Machine-learning estimates, not calculations

cubic DyH2(110) with an α-V2C(110) overlayer
functional: surrogate r2SCAN+rVV10
ideal work of separation: 3.1 J/m2